LiSc$_4$AgAu$_2$O$_8$ (I222) (T = 300 K) was studied in ML-DFT (r2SCAN), where its lattice contribution to thermal conductivity in the isotopically pure limit equals 6 W/mK.